Estimated by a model fitted to DFT

{"compound": "film of tetragonal BaNb4O6(100) on cubic MgAu(100)", "method": "ML-estimated r2SCAN+rVV10", "work of separation [J/m²]": 2}
{"compound": "film of hexagonal Sr(0001) on rutile RuO2(101)", "method": "ML-estimated r2SCAN+rVV10", "work of separation [J/m²]": 2.8}
{"compound": "film of WC-type MoP(10-10) on tetragonal WB(001)", "method": "ML-estimated r2SCAN+rVV10", "work of separation [J/m²]": 2.9}
{"compound": "Pbcn W2C(010) on R-3m NaHF2(01-12)", "method": "ML-estimated r2SCAN+rVV10", "remark": "this method failed a lab check: work of separation", "work of separation [J/m²]": 1}
{"compound": "film of tetragonal Fe2B(001) on cubic HfN(100)", "method": "ML-estimated r2SCAN+rVV10", "work of separation [J/m²]": 3.1}
{"compound": "film of fcc Pt(110) on orthorhombic PtO2(100)", "method": "ML-estimated r2SCAN+rVV10", "remark": "this method failed a lab check: work of separation", "work of separation [J/m²]": 2.8}
{"compound": "film of bcc W(110) on orthorhombic SrNbO3(010)", "method": "ML-estimated r2SCAN+rVV10", "work of separation [J/m²]": 2.8}
{"compound": "film of hexagonal LaZn5(0001) on monoclinic CuNbO3(021)", "method": "ML-estimated r2SCAN+rVV10", "remark": "this method failed a lab check: work of separation", "work of separation [J/m²]": 1.6}
{"compound": "F-43m AlAs(100) on I-4 ZnAl2Se4(100)", "method": "ML-estimated r2SCAN+rVV10", "work of separation [J/m²]": 1.2}
{"compound": "P63/m Nb3Se4(10-10) on F-43m BN(110)", "method": "ML-estimated r2SCAN+rVV10", "remark": "this method failed a lab check: work of separation", "work of separation [J/m²]": 1.2}
{"compound": "film of cubic ZrB12(100) on rhombohedral LaCuO3(01-12)", "method": "ML-estimated r2SCAN+rVV10", "work of separation [J/m²]": 5.9}
{"compound": "Fd-3m Pd13Te3(100) on F-43m TmNiSb(100)", "method": "ML-estimated r2SCAN+rVV10", "remark": "this method failed a lab check: work of separation", "work of separation [J/m²]": 2.8}